Estimates, from a fitted model

ML-estimated c lattice parameter [Å]
Cu0.5NbAl1.5 (P63/mmc), 7.9
SmAl2Ru3 (P6/mmm), 3.30
GaCsO2 (No. 166), 10.0
YPd5B (P4/mmm), 8.7
Li4Dy (No. 194), 8.6
ScNbCo2Ge2 (No. 160), 7.4
Y3Pd2 (No. 127), 6.4
CaBe2BO3F3 (No. 173), 8.4